These calculated values have been blurred a little, so none is exact

We ran approximate HSE06 on a Be–Be defect pair (Be_In–Be_In) in zinc-blende InP (remark: the host may rearrange around Be_In–Be_In(0)) and found that its binding energy of the complex ((Be_In-Be_In) (q = 0) formed from Be_In (q = -1) + Be_In (q = -1) + 2 h⁺, positive means attraction) is 0.11 eV.
When a vacancy–Cl defect pair (V_Mo–Cl_S) in molybdenite (MoS2) (P6_3/mmc) is calculated with approximate HSE06, the binding energy of the complex ((Cl_S-V_Mo) (q = -2) formed from Cl_S (q = 0) + V_Mo (q = -2), positive means attraction) is 2.25 eV.
When a vacancy–As defect pair (V_Ge–As_Ge) in rutile GeO2 (P4_2/mnm) is calculated with approximate HSE06 (remark: the host may rearrange around As_Ge–v_Ge(0); As_Ge–v_Ge can rearrange into a lower defect; the host may rearrange around v_Ge(-1); v_Ge can rearrange into a lower defect), the binding energy of the complex ((As_Ge-V_Ge) (q = 0) formed from As_Ge (q = +1) + V_Ge (q = -1), positive means attraction) is 1.05 eV.
We ran approximate HSE06 on a S–N defect pair (S_O–N_O) in monoclinic Ga2O3 and found that its binding energy of the complex ((N_O-S_O) (q = +3) formed from N_O (q = +1) + S_O (q = +2), positive means attraction) is 1.55 eV.
When B on Si's site next to interstitial Fe in diamond cubic Si (Fd-3m) is calculated with approximate HSE06, the binding energy of the complex ((B_Si-Fe_i) (q = 0) formed from B_Si (q = -1) + Fe_i (q = +1), positive means attraction) is 0.81 eV.
We ran approximate HSE06 on a H–Na defect pair (H_i–Na_Mg) in periclase (MgO) and found that its binding energy of the complex (neutral pair from neutral constituents, positive means attraction) is 5.76 eV.
We ran approximate HSE06 on a Sc–Sc defect pair (Sc_Hf–Sc_Hf) in monoclinic HfO2 (P2_1/c) (remark: the host may rearrange around Sc_Hf–Sc_Hf(+1); the host may rearrange around Sc_Hf(+1)) and found that its binding energy of the complex ((Sc_Hf-Sc_Hf) (q = +1) formed from Sc_Hf (q = 0) + Sc_Hf (q = +1), positive means attraction) is 1.46 eV.
We ran approximate HSE06 on a Te–Se defect pair (Te_As–Se_As) in cubic GaAs and found that its binding energy of the complex ((Se_As-Te_As) (q = +2) formed from Se_As (q = +1) + Te_As (q = +1), positive means attraction) is -0.55 eV.
When a Ca–Al defect pair (Ca_Y–Al_Y) in cubic Y2O3 (Ia-3) is calculated with approximate HSE06, the binding energy of the complex (neutral pair from neutral constituents, positive means attraction) is 0.92 eV.
When Mg on Ti's site next to a vacancy of O in tetragonal SrTiO3 (I4/mcm) is calculated with approximate HSE06 (remark: sensitive to the host's soft mode; the perfect host can distort, which the reference lacks), the binding energy of the complex (Fermi level in the middle of the gap, positive means attraction) is -0.11 eV.
When a C–C defect pair (C_N–C_Ga) in wurtzite GaN (P6_3mc) is calculated with approximate HSE06 (remark: the host may rearrange around C_Ga–C_N(+4); C_Ga–C_N(+4) may not be converged; the host may rearrange around C_N(+3)), the binding energy of the complex ((C_Ga-C_N) (q = +4) formed from C_Ga (q = +1) + C_N (q = +3), positive means attraction) is 3.39 eV.
We ran approximate HSE06 on a H–vacancy defect pair (H_i–V_Si) in 3C-SiC (remark: v_Si–H_i can rearrange into a lower defect; v_Si can rearrange into a lower defect) and found that its binding energy of the complex ((V_Si-H_i) (q = -1) formed from V_Si (q = 0) + H_i (q = -1), positive means attraction) is 4.52 eV.